Compound	Symmetry	Method	Result
CaMgCu2Ga2	P-3m1	ML-DFT-r2SCAN	density 5.06 g/cm³
Au2PdZn	#38	ML-DFT-r2SCAN	Young's modulus 94 GPa
K2LiP	#63	ML-r2SCAN+rVV10	hole density of states mass 6.2 m_e
BaAuGe2	Cmcm	ML-DFT-r2SCAN	resistivity times mean free path along best axis 13.6 ×10⁻¹⁶ Ω m²